The (11-20) surface of SrCaGa2Sn2 (P63/mmc) was studied in ML-r2SCAN+rVV10, where its specific surface energy equals 0.87 J/m².
dinickel germanide (Ni2Ge) (P-62m, no. 189) was studied in ML-HSE, where its estimated bandgap equals 0.00 eV.
Zr2Ti3Fe2Cu3Ge5 (P-1) was studied in ML-r²SCAN, where its incompressibility equals 141 GPa.
Ag2Ca5N4 (P4/ncc, no. 130) was studied in ML-r²SCAN, where its incompressibility equals 70 GPa.
Within ML-G0W0 with spin-orbit coupling, BeCd3Se4 (I-42m, no. 121) is found to have an estimated bandgap of 2.27 eV.
amorphous Zr1O1.45N0.36 on Si was studied in ML-r2SCAN with hybrid band edges (remark: a learned potential made the glass; this method failed a lab check), where its electron barrier from the semiconductor into the insulator equals 0.76 eV.
Within ML-r²SCAN, lithium calcium aluminum fluoride (LiCaAlF6) (P-31c, no. 163) (temperature: 300) is found to have a κL (avg., isotopically pure, 300 K, r2SCAN-BTE) of 4.6 W m-1 K-1.
Si1−xGex (x = 0.96875)/Si1−xGex (x = 0.875) on a (001) GaAs substrate was studied in ML-HSE06 + SOC (remark: this method failed a lab check), where its electron barrier from the first layer into the second layer equals 0.02 eV.
the ZrMo2/GaP(001) metal-semiconductor junction was studied in ML-r2SCAN with HSE06 band edges (remark: this method failed a lab check), where its electron injection barrier equals 1.01 eV.
BaAg3S3 (P63/m) was studied in ML-r2SCAN+rVV10, where its E_form equals -0.71 eV/atom.
GaAs/In0.3125Al0.6875As0.625Sb0.375 on a (001) InP substrate was studied in ML-HSE06 + SOC (remark: this method failed a lab check), where its hole barrier from the first layer into the second layer equals 0.04 eV.
Within ML-r2SCANh, GaBe2AgS4 (Pmn21, no. 31) is found to have an estimated bandgap of 3.77 eV.
Within an ML model of the study of a defect (r2SCAN+rVV10, against HSE06's band edges, with one trapped carrier's self-interaction removed), nitrogen incorporated on the selenium sublattice in SnK2Se2 (P21/c, no. 14) (remark: further charges may be stable) is found to have a ΔHf of the defect at EF = E_VBM + Eg/2 in its most favorable growth limit of 2.64 eV.
the NbGa3/c-BN(001) metal-semiconductor junction was studied in ML-r²SCAN, where its specific interfacial energy equals 4.27 J/m².
Within an ML model of a dielectric-dependent hybrid + SOC, CaHfO3/SrZrO3 on a (001) SrTiO3 substrate (remark: this method failed a lab check) is found to have an electron barrier from the first layer into the second layer of -0.92 eV.
Within ML-r²SCAN, a neutral germanium vacancy in Ba3ZnGe2Au3 (C2/m, no. 12) (Ge-rich) is found to have an E_form of 1.15 eV.
Within ML-r2SCAN+rVV10, ZrCr2Se5 (C2/m, no. 12) (remark: without LO-TO splitting) is found to have a highest-frequency Γ mode without LO–TO splitting of 293 cm^-1.
Within ML-r²SCAN, HfScBiGeSe6 (Pmn21, no. 31) is found to have a r2SCAN high-frequency relative permittivity of 10.3.
Within ML-r2SCAN+rVV10, LaNi2(111) grown on ThNi2(0001), lattice match 2 (remark: this method failed a lab check) is found to have a work of separation of 3.66 J/m².
Tellurium incorporated on the silicon sublattice in KSi2P3 (C2/c, no. 15) was studied in an ML model of the study of a defect (r2SCAN, against HSE06's band edges) (remark: further charges may be stable), where its ΔHf of the defect at EF = E_VBM + Eg/2 in its most favorable growth limit equals 2.26 eV.
Within ML-r²SCAN, the (001) surface of Cs2Mo2O7 (P-1) is found to have a specific surface energy of 0.15 J/m².
Within ML-r²SCAN, Ge2PdPbO8 (P21) is found to have a r2SCAN high-frequency relative permittivity of 6.82.
The (201) surface of Hf5Al2Ga3B5O15F10 (P1) was studied in ML-r²SCAN, where its specific surface energy equals 0.70 J/m².
PbV6O17 (P21, no. 4) was studied in ML-HSE, where its E_form equals -2.11 eV/atom.